{"compound": "amorphous La0.8In0.2O1.7 on GaN", "method": "ML-r²SCAN with hybrid band edges", "remark": "a learned potential made the glass; this method failed a lab check", "conduction-band edge of La0.8In0.2O1.7 above that of GaN [eV]": 0.9}
{"compound": "film of ZrO0.44N1.04 on InAlAs2", "method": "ML-r²SCAN with hybrid band edges", "remark": "a learned potential made the glass; this method failed a lab check", "conduction-band edge of Zr1O0.44N1.04 above that of InAlAs2 [eV]": 0.4}
{"compound": "film of Si0.7Hf0.3O1.71N0.19 on SiGe", "method": "ML-r²SCAN with hybrid band edges", "remark": "a learned potential made the glass; this method failed a lab check", "conduction-band edge of Si0.7Hf0.3O1.71N0.19 above that of SiGe [eV]": 2.8}
{"compound": "film of Y0.8Zr0.2O1.6 on GaSb", "method": "ML-r²SCAN with hybrid band edges", "remark": "a learned potential made the glass; this method failed a lab check", "conduction-band edge of Y0.8Zr0.2O1.6 above that of GaSb [eV]": 2.1}